Estimated by a model fitted to DFT

Formula & Functional & Remark & Work of separation (WoS) [J/m^2] \\
\hline
ZrH$_2$(101) [I4/mmm]/SnO$_2$(101) [P4$_2$/mnm] & ML-r2SCAN+rVV10 & this method failed a lab check: work of separation & 3.31 \\
Pm-3m Po(100) on P2/c GdTaO4(001) & ML-r2SCAN+rVV10 & this method failed a lab check: work of separation & 0.33 \\